Machine-learning estimates, not calculations

Fm-3m Ni(100) deposited on P-3m1 Ta2C(10-10) | ML-estimated r2SCAN+rVV10 | ideal work of separation: 5.76 J m⁻²
Fm-3m La(111) deposited on Fm-3m KBr(100) | ML-estimated r2SCAN+rVV10 (remark: this method failed a lab check: work of separation) | ideal work of separation: 0.38 J m⁻²
C2/m CoGe(110) deposited on I4/mmm In(101) | ML-estimated r2SCAN+rVV10 | ideal work of separation: 2.33 J m⁻²
Fm-3m Co2MnGe(110) deposited on C2/m TaAs2(20-1) | ML-estimated r2SCAN+rVV10 | ideal work of separation: 2.71 J m⁻²
P4/nmm ZrS(001) on F-43m GaAs(100) | ML-estimated r2SCAN+rVV10 (remark: this method failed a lab check: work of separation) | ideal work of separation: 0.41 J m⁻²
P6_3/mcm Hf5Ge3(10-10) deposited on Cmcm ZrGe2(010) | ML-estimated r2SCAN+rVV10 | ideal work of separation: 4.23 J m⁻²
P6_3/mmc AlTi4N3(0001) deposited on P6_3/mmc Ta3AlC2(0001) | ML-estimated r2SCAN+rVV10 | ideal work of separation: 5.85 J m⁻²
I4/mmm Pa(101) on P6/mmm SrAg5(0001) | ML-estimated r2SCAN+rVV10 | ideal work of separation: 2.61 J m⁻²
Fm-3m HfN(100) deposited on P6_3cm GdInO3(10-10) | ML-estimated r2SCAN+rVV10 (remark: this method failed a lab check: work of separation) | ideal work of separation: 2.35 J m⁻²
P63/mmc Os(10-11) on R-3c Ni3C(01-12) | ML-estimated r2SCAN+rVV10 | ideal work of separation: 5 J m⁻²
P4/mmm MnPt(001) deposited on P4_2/ncm AuBr(001) | ML-estimated r2SCAN+rVV10 (remark: this method failed a lab check: work of separation) | ideal work of separation: 1.11 J m⁻²
P4_2/mnm IrO2(110) deposited on Im-3m Cs(110) | ML-estimated r2SCAN+rVV10 | ideal work of separation: 1.62 J m⁻²
Pbam Ti9Se2(010) deposited on Pnma PdSi(101) | ML-estimated r2SCAN+rVV10 | ideal work of separation: 2.33 J m⁻²
Pm-3m TiRe(100) on Fm-3m LaSe(100) | ML-estimated r2SCAN+rVV10 | ideal work of separation: 2.47 J m⁻²
R-3m B13C2(01-12) deposited on P6_3/mmc Ti3Al(0001) | ML-estimated r2SCAN+rVV10 | ideal work of separation: 5.37 J m⁻²
P42/n Zr3Ge(100) on I4/mcm W2B(001) | ML-estimated r2SCAN+rVV10 | ideal work of separation: 4.47 J m⁻²
I4/mmm Sr3Ti2O7(001) deposited on Pnnm FeP2(101) | ML-estimated r2SCAN+rVV10 | ideal work of separation: 1.17 J m⁻²
Pm-3n V3Sb(100) on P63/mmc Ru(0001) | ML-estimated r2SCAN+rVV10 | ideal work of separation: 4.38 J m⁻²
Pm-3m ZrRu(100) deposited on I-42d CuAlS2(110) | ML-estimated r2SCAN+rVV10 (remark: this method failed a lab check: work of separation) | ideal work of separation: 2.33 J m⁻²
P63/mmc Os(0001) on P63/mmc Er(0001) | ML-estimated r2SCAN+rVV10 | ideal work of separation: 4.39 J m⁻²
Os(0001) on a Ni2Si(100) substrate | ML-estimated r2SCAN+rVV10 (remark: this method has passed no lab check, and failed one on pairs that react) | ideal work of separation: 4.42 J m⁻²
Pm-3m AuZn(100) deposited on P6_3/mmc Ti2AlC(0001) | ML-estimated r2SCAN+rVV10 | ideal work of separation: 3.77 J m⁻²
CuZn(110) on KMgF3(110) (cubic perovskite structure) | ML-estimated r2SCAN+rVV10 (remark: this method failed a lab check: a work of adhesion's change between two substrates) | ideal work of separation: 0.43 J m⁻²
Pm-3m ScF3(110) deposited on P-3m1 CaMg2Sb2(0001) | ML-estimated r2SCAN+rVV10 | ideal work of separation: 0.75 J m⁻²
P6_3/mmc Co(0001) deposited on Fddd TiSi2(010) | ML-estimated r2SCAN+rVV10 | ideal work of separation: 3.89 J m⁻²
P6/mmm AlB2(10-12) deposited on Fm-3m LaN(100) | ML-estimated r2SCAN+rVV10 (remark: this method failed a lab check: work of separation) | ideal work of separation: 1.95 J m⁻²
Pm-3m TiRe(111) deposited on Pnma Sr2Sn(100) | ML-estimated r2SCAN+rVV10 (remark: this method failed a lab check: work of separation) | ideal work of separation: 1.96 J m⁻²
I4_1/amd YSi2(001) deposited on Aem2 Bi2TeO5(100) | ML-estimated r2SCAN+rVV10 (remark: this method failed a lab check: work of separation) | ideal work of separation: 0.75 J m⁻²
Fd-3m LaRh2(111) deposited on I4/mmm Ca4Sb2O(001) | ML-estimated r2SCAN+rVV10 (remark: this method failed a lab check: work of separation) | ideal work of separation: 1.53 J m⁻²
P6_3/mmc TaS2(0001) deposited on Pnma TaVO5(100) | ML-estimated r2SCAN+rVV10 (remark: this method failed a lab check: work of separation) | ideal work of separation: 0.15 J m⁻²
Pa-3 PdAs2(110) on Pm-3m SrZrO3(110) | ML-estimated r2SCAN+rVV10 (remark: this method failed a lab check: work of separation) | ideal work of separation: 1.17 J m⁻²
I4/mmm Sr2ZnN2(001) on P-3m1 SrMg2As2(10-11) | ML-estimated r2SCAN+rVV10 | ideal work of separation: 0.75 J m⁻²